Estimates, from a fitted model

Columns: ML-estimated thermal conductivity k [W/(m K)]; ML-estimated volume per atom V₀ [Å³ per atom]; ML-estimated Debye temperature θ_D [K]; ML-estimated compression modulus [gigapascals]; ML-estimated formation enthalpy per atom [eV atom⁻¹]
Na₂SiBr₆: 0.57 30.4 144 13.6 -1.37
PtCe₂MnS₅: 1.5 20.7 258 76 -1.65
MnSe₃As: 3.4 23.8 195 32.6 -0.42
Pb2Se0.5S1.5: 1.5 26.8 180 53 -0.50
Mg3Al2Si4Se14: 1.1 24.5 243 38.4 -0.95
CaFeSb: 2.7 22.7 258 55 -0.58
Fe₀.₇₃₅Hg₀.₀₁₅Mg₀.₇₅Al₁.₅O₄: 8 9.86 715 183 -2.93
Cs₈Na₃La₃Br₁₈Cl₂: 0.43 38.3 139 15.1 -2.20
YbNi₂Sn₂ (space group P3̄m1): 23 19.03 224 93 -0.51
Nd₂BaO₄: 1.7 16.95 350 105 -3.50
In₄Sb₂O₉: 2.5 13.60 338 104 -1.73
Ge₀.₆Ca₀.₄S: 1.7 22.5 310 46.6 -1.14
Rb₃AlP₂: 1.1 33.0 181 20.4 -0.64
Gd2.9Fe5Pb0.1O12: 4.1 12.12 487 156 -2.52
RbMn₂InTe₂Se₂: 1.1 31.9 151 23.2 -0.77
KBiSeO: 0.9 24.3 190 39.4 -1.13
Nb0.02Pt0.98Se2: 4.4 20.5 203 48.3 -0.37
Fe₂CoAs₂H₂O₁₀: 3.6 10.89 453 86 -1.46
Eu₀.₅₇Ba₀.₄₃O: 1.7 18.54 312 87 -3.08
Zn₀.₇₈Fe₀.₂₂S: 4.8 19.83 329 71 -0.92
Gd6NaDySi3O17: 2.0 13.11 418 136 -3.59
LiClO₃: 1.7 12.67 352 27.4 -0.78
GaSbRu: 11 18.52 332 134 -0.31
Mo₀.₈₅P₀.₁₅S₂: 24 18.44 296 52 -0.86
Ca₂P₂Zn: 3.1 22.4 401 59 -1.08
K3Bi3Te8Se6: 0.53 33.0 142 21.6 -0.45
Ca₁.₀₀₈Mg₀.₉₈₄Fe₀.₀₀₅Mn₀.₀₀₁₂Zn₀.₀₀₁₈C₂O₆: 5.6 10.59 581 98 -2.39
YV₀.₉₄Ti₀.₀₆O₄: 8 13.27 476 134 -3.20
CsZr₂ (space group C2/c): 6.4 38.0 130 19.7 0.11
TaSe3Pb: 0.76 24.6 168 47.0 -0.75
Ti₅O₆: 5.1 10.34 664 206 -2.96